Neural-network predictions for materials that may not exist:

1. PbZrO$_{3}$/Bi$_{0.5}$La$_{0.5}$InO$_{3}$ interface on PbHfO$_{3}$(001): an ML model of a dielectric-dependent hybrid+SOC (remark: this method failed a lab check) conduction band offset of La$_{0.5}$Bi$_{0.5}$InO$_{3}$ with respect to PbZrO$_{3}$ 0.37 eV
2. CaScSn$_{2}$ in Amm2, no. 38: ML-r2SCAN formation energy -0.64 eV/atom
3. V2CrPtN in P4/mmm: ML-r2SCAN direction-averaged coefficient of linear thermal expansion (CLTE) at 300 K 7.8 ppm/K
4. β-Ga$_{0.75}$Al$_{1.25}$O$_{3}$/β-Ga$_{2}$O$_{3}$ interface on β-Al$_{0.5}$In$_{0.25}$Ga$_{1.25}$O$_{3}$(001): an ML model of a dielectric-dependent hybrid+SOC (remark: this method failed a lab check) conduction band offset of β-Ga$_{2}$O$_{3}$ with respect to β-Al$_{1.25}$Ga$_{0.75}$O$_{3}$ -1.10 eV
5. Ag$_{2}$Sc$_{3}$AsSe$_{4}$ in R$\bar{3}$m, no. 166: ML-r2SCAN+rVV10, quasi-harmonic to first order α$_{V}$/3 at 300 K (r2SCAN) 16.7 ppm/K
6. Fm-3m ScB12(110) on I41/a BaWO4(001): ML-r2SCAN+rVV10 (remark: this method failed a lab check) interface separation energy 1.36 J/m²
7. SrSb$_{3}$(331) surface in Pm$\bar{3}$m, no. 221: ML-r2SCAN+rVV10 work function φ 3.76 eV
8. non-crystalline Sn-P-Ge-O (cation ratio Sn:P:Ge = 75:14:11): ML-r2SCAN (remark: a learned potential made the glass) static dielectric constant 12.4
9. KPt3As in P4mm, (111) surface: ML-BEEF-vdW, on RPBE's structures BEEF-vdW-computed energy of adsorption for HCOO -1.52 eV
10. amorphous indium-silver-arsenic (66 at.% In, 24 at.% Ag and 10 at.% As): ML-r2SCAN+rVV10 (remark: a learned potential made the glass) ΔE$_{f}$ 0.02 eV/atom
11. non-crystalline germanium-silicon-selenium-sulfur (17 at.% Ge, 11 at.% Si, 62 at.% Se and 10 at.% S): ML-r2SCAN+rVV10 (remark: a learned potential made the glass) E 12.6 GPa
12. Dy3Tl5 in Cmcm: ML-r2SCAN formation energy -0.42 eV/atom